{"formula": "ZrNBr", "sg": "R-3m", "case": "O on N's site", "xc": "ML-r2SCAN+rVV10 with HSE06 band edges", "remark": "further charges may be stable", "E(+/0) - E_VBM [eV]": 2.3}
{"formula": "Zn(0001) on Ga2O3(11−20) (corundum structure)", "xc": "ML-r2SCAN+rVV10", "remark": "this method failed a lab check", "W_sep [J m⁻²]": 0.6}
{"formula": "a-Ti0.6Ga0.4O1.8/4H-SiC heterojunction", "xc": "ML-r2SCAN with hybrid band edges", "remark": "a learned potential made the glass; this method failed a lab check", "ΔE_c (Ti0.6Ga0.4O1.8 relative to 4H-SiC) [eV]": -0.1}
{"formula": "MgBa2B2S6", "sg": "C2/m, #12", "case": "boron hopping between interstitial positions, ion charge: 1, path: the easiest", "xc": "ML-r2SCAN on a learned potential's paths", "activation barrier for hopping [eV]": 0.7}